Machine-learning estimates, not calculations

ML-r2SCAN+rVV10 predicts that MnBi (10-10) on NdHg (110) has a work of separation of 1.38 J/m².
ML-r2SCAN+rVV10 gives Ta2Si (101) on PrMg (100) a work of separation of 2.7 J/m².
ML-r2SCAN+rVV10 gives Sm (0001) on AlF3 (0001) (remark: this method failed a lab check: work of separation) a work of separation of 1.03 J/m².
ML-r2SCAN+rVV10 gives NbO (100) on YPt3 (100) a work of separation of 5.1 J/m².
ML-r2SCAN+rVV10 gives TiN (001) on Si-terminated A15-structured Mo3Si (110) (remark: this method has passed no lab check, and failed one on pairs that react) a work of separation of 1.75 J/m².
ML-r2SCAN+rVV10 predicts that YB2 (11-20) on Zr5Si3 (10-10) has a work of separation of 3.21 J/m².
ML-r2SCAN+rVV10 predicts that Cu3Au (111) on Te2O5 (100) (remark: this method failed a lab check: work of separation) has a work of separation of 1.65 J/m².
ML-r2SCAN+rVV10 gives TlBiS2 (0001) on Sr2SnS4 (100) a work of separation of 0.55 J/m².
ML-r2SCAN+rVV10 predicts that Sr2NBr (10-14) on CsF (110) has a work of separation of 0.47 J/m².
ML-r2SCAN+rVV10 gives P63/mmc MoTe2(0001) on P63/m Ba4Ta2O9(0001) a work of separation of 0.27 J/m².
ML-r2SCAN+rVV10 gives SrHfO3 (001) on AlGaAs2 (112) [zincblende (110)] a work of separation of 1.6 J/m².
ML-r2SCAN+rVV10 gives TaRu (101) on monoclinic Ga2O3 (100) (remark: this method failed a lab check: work of separation) a work of separation of 2.01 J/m².
ML-r2SCAN+rVV10 predicts that TbHg (111) on Zn (10-10) has a work of separation of 1.99 J/m².
ML-r2SCAN+rVV10 predicts that P42/mnm MnF2(100) on Fm-3m NaI(100) has a work of separation of 0.27 J/m².
ML-r2SCAN+rVV10 gives Pm-3m TmMg(100) on Pa-3 FeS2(100) (remark: this method failed a lab check: work of separation) a work of separation of 4.06 J/m².
ML-r2SCAN+rVV10 gives P42/nmc ZrO2(001) on P4/nmm AgLaOS(001) a work of separation of 0.73 J/m².
ML-r2SCAN+rVV10 gives Pm-3m SrTiO3(110) on P-3m1 Ba5Ta4O15(0001) a work of separation of 0.58 J/m².
ML-r2SCAN+rVV10 predicts that YRh2 (110) on SrRuO3 (010) has a work of separation of 3.21 J/m².
ML-r2SCAN+rVV10 predicts that Pd5B2 (100) on PtCoO2 (0001) has a work of separation of 4.84 J/m².
ML-r2SCAN+rVV10 gives Zr (0001) on C (111) (diamond type) (remark: this method failed its lab check) a work of separation of 2.96 J/m².
ML-r2SCAN+rVV10 gives WSi2 (110) on In (110) a work of separation of 1.83 J/m².
ML-r2SCAN+rVV10 predicts that Cmc21 Si2N2O(110) on P4/nmm LaCuOSe(101) has a work of separation of 1.34 J/m².
ML-r2SCAN+rVV10 gives Rh2P (111) on SrZn2P2 (0001) (remark: this method failed a lab check: work of separation) a work of separation of 2.28 J/m².
ML-r2SCAN+rVV10 predicts that Pt3Sn (111) on N-terminated ε-Fe2N-structured Ta2N (−12−11) (remark: this method has passed no lab check, and failed one on pairs that react) has a work of separation of 3.2 J/m².